These calculated values have been blurred a little, so none is exact.

[approximate HSE] The pairing energy for Mg_Zn^0 + N_O^0 → (Mg_Zn–N_O)^0 (energy released on pairing) for a defect pair of a Mg-on-Zn substitution and a N-on-O substitution in InGaZnO4 (IGZO) (P2/m, ordered arrangement of the alloy atoms) is -0.42 eV.
For Be substituting for Ge or Si at the interface between Si0.5Ge0.5 and the Ge(001) substrate (1.55 x 10^14 cm^-2) (remark: the alloy is an ordered stand-in), we find the approximate r²SCAN segregation energy relative to bulk germanium to be about 0.12 eV.
The short answer is that the approximate r²SCAN segregation energy from bulk Si0.75Ge0.25 for interfacial Li_i in Si0.75Ge0.25/Si(001) (0.84 x 10^14 cm^-2) (remark: the alloy is an ordered stand-in) is 0.03 eV.
The barrier height for electrons going from AlAs to In0.25Ga0.75P obtained with approximate HSE06 + spin-orbit coupling for the interface of aluminum arsenide with Ga0.75In0.25P, coherently strained to (001)-oriented GaAs is about 0.1 eV.
Note on Sn replacing Ga or In at the interface of In0.25Ga0.75N grown on GaN(0001) (2.85 x 10^14 cm^-2): segregation energy from bulk In0.25Ga0.75N with approximate r²SCAN is about 0.0 eV.
Approximate HSE predicts the pairing energy for As_Si^-1 + As_Si^+1 → (As_Si–As_Si)^0 (energy released on pairing) for a defect pair of an As-on-Si substitution and an As-on-Si substitution in α-quartz silicon dioxide (remark: the host may rearrange around As_Si–As_Si(0)) to be 2.5 eV.
With approximate HSE, the charge-state transition level (-3/-2) referenced to the VBM for a defect pair of an Al-on-Si substitution and a Hf-on-Si substitution in β-silicon nitride (P6_3/m) (remark: some electrons of Al_Si–Hf_Si(-2) may be the host's own; some electrons of Al_Si–Hf_Si(-3) may be the host's own) is about 5.71 eV.
